Estimates for ideal, clean interfaces

According to ML-r²SCAN+rVV10, a cubic PtAs2 (100)/cubic MgO (100) stack has an ideal work of separation (W_sep) of 0.56 J/m2.
At the ML-r²SCAN+rVV10 level, a monoclinic NbAs2 (20-1)/orthorhombic Fe3C (010) stack shows an ideal work of separation (W_sep) of 3.44 J/m2.
At the ML-r²SCAN+rVV10 level, C2/m TaSb2(10-1) on P-31m SrSb2O6(11-20) (remark: this method failed a lab check: work of separation) shows an ideal work of separation (W_sep) of 0.75 J/m2.
At the ML-r²SCAN+rVV10 level, a cubic Al (111)/tetragonal ScPO4 (110) stack (remark: this method failed a lab check: work of separation) shows an ideal work of separation (W_sep) of 0.72 J/m2.
At the ML-r²SCAN+rVV10 level, Im-3m W(110) on I4/mcm W2B(211) shows an ideal work of separation (W_sep) of 6.36 J/m2.
According to ML-r²SCAN+rVV10, a rhombohedral Bi2Te2S (0001)/rhombohedral Cr2O3 (0001) stack has an ideal work of separation (W_sep) of 0.51 J/m2.
According to ML-r²SCAN+rVV10, a tetragonal Zr3Te (110)/cubic TmAu (110) stack has an ideal work of separation (W_sep) of 2.78 J/m2.
At the ML-r²SCAN+rVV10 level, a tetragonal FePt (001)/tetragonal AgIn5Se8 (001) stack (remark: this method failed a lab check: work of separation) shows an ideal work of separation (W_sep) of 2.15 J/m2.
At the ML-r²SCAN+rVV10 level, Pnma Ni2Si(001) on I4/mmm Ba2ZrS4(001) (remark: this method failed a lab check: work of separation) shows an ideal work of separation (W_sep) of 1.44 J/m2.
According to ML-r²SCAN+rVV10, a rhombohedral Ba3P2O8 (0001)/rhombohedral ZnSnF6 (01-12) stack has an ideal work of separation (W_sep) of 0.33 J/m2.
According to ML-r²SCAN+rVV10, a cubic HfN (100)/cubic Ra (100) stack has an ideal work of separation (W_sep) of 0.66 J/m2.
At the ML-r²SCAN+rVV10 level, a hexagonal Hf5Ge3 (0001)/orthorhombic BaCl2 (001) stack (remark: this method failed a lab check: work of separation) shows an ideal work of separation (W_sep) of 0.99 J/m2.
According to ML-r²SCAN+rVV10, P-31c Ti3O(10-10) on P63/mmc Na3Sb(0001) (remark: this method failed a lab check: work of separation) has an ideal work of separation (W_sep) of 1.12 J/m2.
At the ML-r²SCAN+rVV10 level, an orthorhombic Pd7Se4 (010)/rhombohedral RbSmO2 (10-14) stack (remark: this method failed a lab check: work of separation) shows an ideal work of separation (W_sep) of 1.01 J/m2.
At the ML-r²SCAN+rVV10 level, P63/mmc Dy(10-10) on Pnma PdGe(101) shows an ideal work of separation (W_sep) of 3.16 J/m2.
At the ML-r²SCAN+rVV10 level, I4/mmm SrO2(001) on Pnma LaBO3(101) shows an ideal work of separation (W_sep) of 0.62 J/m2.
According to ML-r²SCAN+rVV10, a cubic Pd (100)/orthorhombic CsPbBr3 (010) stack (remark: this method failed a lab check: work of separation) has an ideal work of separation (W_sep) of 1.13 J/m2.
At the ML-r²SCAN+rVV10 level, a cubic Pd16S7 (110)/cubic C (110) stack (remark: this method failed a lab check: work of separation) shows an ideal work of separation (W_sep) of 3.41 J/m2.
According to ML-r²SCAN+rVV10, a cubic Al (110)/tetragonal LaCuOSe (102) stack (remark: this method failed a lab check: work of separation) has an ideal work of separation (W_sep) of 1.2 J/m2.
According to ML-r²SCAN+rVV10, a hexagonal NiSb (10-10)/trigonal La2O3 (0001) stack (remark: this method failed a lab check: work of separation) has an ideal work of separation (W_sep) of 0.43 J/m2.
According to ML-r²SCAN+rVV10, a cubic Yb (100)/cubic PbTe (100) stack (remark: this method failed a lab check: work of separation) has an ideal work of separation (W_sep) of 1.33 J/m2.
At the ML-r²SCAN+rVV10 level, a cubic Mo (100)/cubic Pd3Sn (110) stack shows an ideal work of separation (W_sep) of 4.23 J/m2.
At the ML-r²SCAN+rVV10 level, Cmcm ScSi(111) on I4/mmm MoSi2(101) shows an ideal work of separation (W_sep) of 2.69 J/m2.
At the ML-r²SCAN+rVV10 level, a hexagonal Zr (10-11)/trigonal SrMg2As2 (0001) stack (remark: this method failed a lab check: work of separation) shows an ideal work of separation (W_sep) of 1.62 J/m2.
At the ML-r²SCAN+rVV10 level, Pm-3m YB6(110) on Pn-3m Cu2O(110) (remark: this method failed a lab check: work of separation) shows an ideal work of separation (W_sep) of 2.68 J/m2.
At the ML-r²SCAN+rVV10 level, Fm-3m Ag(100) on P21/c SrBiO3(010) (remark: this method failed a lab check: work of separation) shows an ideal work of separation (W_sep) of 1.4 J/m2.
According to ML-r²SCAN+rVV10, the RuAl (110)/LaOCl (001) interface (remark: this method failed a lab check: a work of adhesion's change between two substrates) has a separation work of 0.59 J/m2.
At the ML-r²SCAN+rVV10 level, R-3m RbTmO2(10-11) on R-3m RbSmO2(10-11) shows an ideal work of separation (W_sep) of 0.78 J/m2.
According to ML-r²SCAN+rVV10, a tetragonal WSi2 (001)/cubic PbSe (111) stack (remark: this method failed a lab check: work of separation) has an ideal work of separation (W_sep) of 0.73 J/m2.
According to ML-r²SCAN+rVV10, a rhombohedral NdAlO3 (01-12)/tetragonal Cu2ZnSnS4 (100) stack has an ideal work of separation (W_sep) of 1.12 J/m2.
According to ML-r²SCAN+rVV10, a rhombohedral RbLaS2 (10-14)/cubic FeSi (110) stack has an ideal work of separation (W_sep) of 1.02 J/m2.
According to ML-r²SCAN+rVV10, a tetragonal MoO2 (100)/cubic PdCu3 (100) stack has an ideal work of separation (W_sep) of 1.27 J/m2.